Surrogate-model predictions

Crystal	Functional	Remark	Ideal work of separation [J/m2]
P63/mmc Tm(0001) on Pnma BaCO3(001)	surrogate r2SCAN+rVV10	this method failed a lab check: work of separation	1.07
tetragonal Sr2ZnN2 (001) grown on β-KBiS2 (11-20)	surrogate r2SCAN+rVV10	-	0.48
orthorhombic LaYO3 (001) grown on monoclinic BaBiO3 (111)	surrogate r2SCAN+rVV10	-	1.76
bcc Cs (110) grown on trigonal Co2AlSi2 (0001)	surrogate r2SCAN+rVV10	-	1.09
tetragonal Ta3B2 (110) grown on rhombohedral Y2C (0001)	surrogate r2SCAN+rVV10	-	3.25
rhombohedral CaPtF6 (01-12) grown on trigonal TiS2 (0001)	surrogate r2SCAN+rVV10	-	0.2
B2 ErMg (111) grown on cubic YMg (100)	surrogate r2SCAN+rVV10	-	2.17
cubic NaF (100) grown on cubic SiC2N4 (110)	surrogate r2SCAN+rVV10	-	0.14
Fm-3m Co2FeAl(111) on C2/m NbSb2(001)	surrogate r2SCAN+rVV10	-	4.01
cubic Laves phase ZrW2 (110) grown on cubic Ba3SnO (100)	surrogate r2SCAN+rVV10	-	2.22
tetragonal MoO2 (101) grown on tetragonal Ta2Si (112)	surrogate r2SCAN+rVV10	-	3.94
Au (001)–OsB2 (210) interface	surrogate r2SCAN+rVV10	this method has passed no lab check, and failed one on pairs that react	2.52
P63/mmc La(0001) on P63/mmc Na3P(10-10)	surrogate r2SCAN+rVV10	this method failed a lab check: work of separation	0.85
cubic Laves phase ScNi2 (111) grown on SiO2 (101) [I-42d]	surrogate r2SCAN+rVV10	this method failed a lab check: work of separation	3.27
I4/mcm Ni2B(101) on F-43m YPtSb(100)	surrogate r2SCAN+rVV10	this method failed a lab check: work of separation	2.49
orthorhombic InGaN2 (100) [wurtzite (11-20)] grown on cubic SiGe (110)	surrogate r2SCAN+rVV10	-	2.08
orthorhombic Cu2GeTe3 (010) grown on hexagonal SrAs (10-10)	surrogate r2SCAN+rVV10	this method failed a lab check: work of separation	0.89
orthorhombic Ba2ZnSb2 (011) grown on TiO2 (110) [P42/mnm]	surrogate r2SCAN+rVV10	-	0.94
Amm2 BaTiO3(100) on Fm-3m LiBr(100)	surrogate r2SCAN+rVV10	-	0.88
trigonal Co2AlSi2 (0001) grown on monoclinic LaNbO4 (22-1)	surrogate r2SCAN+rVV10	this method failed a lab check: work of separation	1.43
CsCl-type TmTl (111) grown on rhombohedral RbDyO2 (0001)	surrogate r2SCAN+rVV10	this method failed a lab check: work of separation	0.44
hexagonal Ti (10-11) grown on rhombohedral Bi (0001)	surrogate r2SCAN+rVV10	-	2.06
orthorhombic Cu3Sn (001) grown on α-Pt2Si (100)	surrogate r2SCAN+rVV10	-	2.36
tetragonal YSi2 (001) grown on hexagonal Pt2Si3 (10-10)	surrogate r2SCAN+rVV10	-	2.05
Fm-3m PbSe(111) on P63/mmc MoSe2(0001)	surrogate r2SCAN+rVV10	-	0.28
R-3m B6P(0001) on Fm-3m LiI(100)	surrogate r2SCAN+rVV10	-	0.6
Im-3m V(100) on Fm-3m Pb(100)	surrogate r2SCAN+rVV10	-	2.11
Rh (001)–LiTaO3 (11−20) interface	surrogate r2SCAN+rVV10	this method failed a lab check: a work of adhesion's change between two substrates	1.66
cubic YSb (100) grown on tetragonal KN3 (001)	surrogate r2SCAN+rVV10	this method failed a lab check: work of separation	0.58
fcc Au (100) grown on fcc Pd (111)	surrogate r2SCAN+rVV10	-	3.04
La (111)–ZrSi (111) interface	surrogate r2SCAN+rVV10	this method has passed no lab check, and failed one on pairs that react	2.35
Be (0001)–CaF2 (110) interface	surrogate r2SCAN+rVV10	this method failed a lab check: a work of adhesion's change between two substrates	0.35